ML-r2SCAN with HSE06 band edges predicts that a film of NbIr on Ge(110) (remark: this method failed a lab check) has an n-type SBH of 0.53 eV.
ML-r2SCAN with HSE06 band edges gives a film of GdB$_6$ on 3C-SiC(100) (remark: this method failed a lab check; 4f levels left out) an n-type SBH of 0.48 eV.
ML-r2SCAN with HSE06 band edges predicts that a film of TaPd$_2$ on InAlP$_2$(110) (remark: this method failed a lab check) has an n-type SBH of 1.06 eV.
ML-r2SCAN with HSE06 band edges predicts that a film of GdB$_6$ on α-Ga$_2$O$_3$(0001) (remark: this method failed a lab check; 4f levels left out) has an n-type SBH of 0.05 eV.
ML-r2SCAN with HSE06 band edges gives a film of Mg$_5$Ga$_2$ on 6H-SiC(000$\bar{1}$) (remark: this method failed a lab check) an n-type SBH of 0.95 eV.
ML-r2SCAN with HSE06 band edges gives La2Ni3 on AlGaN2(0001) (remark: this method failed a lab check) an n-type SBH of 0.85 eV.
ML-r2SCAN with HSE06 band edges gives a film of VP on Si(110), with segregated Ag (remark: this method failed a lab check) an n-type SBH of 0.53 eV.
ML-r2SCAN with HSE06 band edges predicts that a film of LaTe on InGaAs$_2$(001) (remark: this method failed a lab check) has an n-type SBH of -0.18 eV.
ML-r2SCAN with HSE06 band edges gives a film of YSe on c-BN(110) (remark: this method failed a lab check) an n-type SBH of 2.08 eV.
ML-r2SCAN with HSE06 band edges gives ScPt on Ge(111) (remark: this method failed a lab check) an n-type SBH of 0.35 eV.
ML-r2SCAN with HSE06 band edges predicts that a film of Sc$_3$CoC$_4$ on ZnS(001) (remark: this method failed a lab check) has an n-type SBH of 0.77 eV.
ML-r2SCAN with HSE06 band edges predicts that a film of WN on AlN(000$\bar{1}$) (remark: this method failed a lab check) has an n-type SBH of 2.77 eV.
ML-r2SCAN with HSE06 band edges predicts that a film of Ta$_2$Co on 3C-SiC(100) (remark: this method failed a lab check) has an n-type SBH of 0.51 eV.
ML-r2SCAN with HSE06 band edges gives a film of PtPb$_4$ on Si(111), with segregated S (remark: this method failed a lab check) an n-type SBH of 0.59 eV.
ML-r2SCAN with HSE06 band edges gives a film of Nb$_3$Se$_4$ on InGaAs$_2$(001) (remark: this method failed a lab check) an n-type SBH of 0.02 eV.
ML-r2SCAN with HSE06 band edges gives a film of Ni$_3$Sn$_4$ on In$_2$AsP(110) (remark: this method failed a lab check) an n-type SBH of 0.01 eV.
ML-r2SCAN with HSE06 band edges gives Ti on 3C-SiC(110) (remark: this method failed a lab check) an n-type SBH of 0.31 eV.
ML-r2SCAN with HSE06 band edges gives a film of ErZn$_{12}$ on AlGaN$_2$(000$\bar{1}$) (remark: this method failed a lab check; 4f levels left out) an n-type SBH of 2.23 eV.
ML-r2SCAN with HSE06 band edges predicts that a film of NbPtSi on AlGaAs$_2$(110) (remark: this method failed a lab check) has an n-type SBH of 0.89 eV.
ML-r2SCAN with HSE06 band edges gives a film of W$_2$B on GaAs(100) (remark: this method failed a lab check) an n-type SBH of 0.62 eV.
ML-r2SCAN with HSE06 band edges gives a film of ZrRuSi on 4H-SiC(0001) (remark: this method failed a lab check) an n-type SBH of 1.21 eV.
ML-r2SCAN with HSE06 band edges predicts that a film of MgY on c-BN(001) (remark: this method failed a lab check) has an n-type SBH of 3.32 eV.
ML-r2SCAN with HSE06 band edges gives a film of ZrZn on InAlAs$_2$(001) (remark: this method failed a lab check) an n-type SBH of 0.46 eV.
ML-r2SCAN with HSE06 band edges gives a film of Gd on 3C-SiC(110) (remark: this method failed a lab check; 4f levels left out) an n-type SBH of 0.66 eV.
ML-r2SCAN with HSE06 band edges gives a film of HfNi$_2$Si$_2$ on GaAs(100) (remark: this method failed a lab check) an n-type SBH of 0.71 eV.
ML-r2SCAN with HSE06 band edges predicts that PdGa5 on 4H-SiC(000-1) (remark: this method failed a lab check) has an n-type SBH of 2.48 eV.
ML-r2SCAN with HSE06 band edges predicts that a film of ScAg$_4$ on GaN(10$\bar{1}$0) (remark: this method failed a lab check) has an n-type SBH of 0.62 eV.
ML-r2SCAN with HSE06 band edges gives a film of TaSn$_2$ on H-terminated diamond(110) (remark: this method failed a lab check) an n-type SBH of 4.91 eV.
ML-r2SCAN with HSE06 band edges predicts that a film of ZrOs on InGaAs$_2$(001) (remark: this method failed a lab check) has an n-type SBH of -0.21 eV.
ML-r2SCAN with HSE06 band edges predicts that PtSn on In2AsP(001) (remark: this method failed a lab check) has an n-type SBH of 0.03 eV.
ML-r2SCAN with HSE06 band edges predicts that a film of Zr$_3$In on diamond(110) (remark: this method failed a lab check) has an n-type SBH of 4.36 eV.
ML-r2SCAN with HSE06 band edges gives a film of TaRu on 4H-SiC(0001) (remark: this method failed a lab check) an n-type SBH of 1.17 eV.